β-Al0.5In0.25Ga1.25O3/β-AlxIn1−xGaO3 (x = 0.75), (001) orientation, at the in-plane lattice constant of β-AlGaO3 was studied in an ML model of a dielectric-dependent hybrid+SOC (remark: this method failed a lab check), where its conduction band offset Ec(β-Al0.75In0.25GaO3) − Ec(β-Al0.5In0.25Ga1.25O3) equals 0.3 eV. amorphous As79Ta11Y10 oxide was studied in ML-r2SCAN meta-GGA (remark: a learned potential made the glass), where its predicted band gap Eg including band-tail states equals 3.4 eV. (Li,Sc)Ox-inserted amorphous SiO2/HfO2 (inserted cations: 75% Li, 25% Sc) was studied in ML-r2SCAN meta-GGA (remark: a learned potential made the glass; this method failed a lab check; the HfO2 is largely crystalline), where its Vth change equals -0.72 V. Within ML-DFT (PBEsol), CuRhGe [P-62m] is found to have an electrical resistivity at 300 K of 22 μΩ·cm. Within ML-r2SCAN+U+rVV10, Y5W2O12 [Amm2] is found to have a predicted energy gap of 1.4 eV. Zr3PSe3 [P21/m] was studied in ML-r2SCAN+rVV10, where its Drude plasma frequency equals 2.8 eV. In3AsO7(010) surface [P21/m] (from the bulk band edges) was studied in ML-HSE06 hybrid DFT, where its ionisation energy equals 7.7 eV. Within ML-GW (G0W0 from r2SCAN), LiGdS2 [P3m1] is found to have a predicted energy gap of 4.1 eV. ZnGa6Al2 [P-6m2] was studied in ML-r2SCAN meta-GGA, where its predicted energy gap equals 0.0 eV. Cs2Rb2DyIr3O8 [R-3m] was studied in ML-r2SCAN meta-GGA, where its mh* equals 2.5 m_0. Within ML-HSE06 hybrid DFT, LiBiSe2 [Fd-3m] is found to have a high-frequency relative permittivity of 10. a-SiO2–Al2O3–MgO (84.5 mol% SiO2, 7 mol% Al2O3, 8.6 mol% MgO) was studied in ML-r2SCAN meta-GGA (remark: a learned potential made the glass), where its predicted band gap Eg including band-tail states equals 4.8 eV. Within ML-r2SCAN+rVV10 with HSE06 band edges, the NiAl(110)/ML WSSe (Se side down) contact (remark: this method failed a lab check) is found to have an electron Schottky barrier of 1.1 eV. Sc(0001) on β-gallia-type Al2O3(100) was studied in ML-r2SCAN+rVV10 (remark: this method failed a lab check), where its W_sep equals 1.0 J/m². Within ML-r2SCAN, quasi-harmonic to first order, CoCu3 [I4/mmm] is found to have an average linear CTE at 300 K (r2SCAN) of 14 ×10⁻⁶ K⁻¹. a-Al2O3–HfO2–SiO2 (50.4 mol% Al2O3, 33.1 mol% HfO2, 16.5 mol% SiO2) was studied in ML-r2SCAN with HSE06's shift (remark: a learned potential made the glass; this method failed a lab check), where its predicted E_Tauc equals 6.0 eV.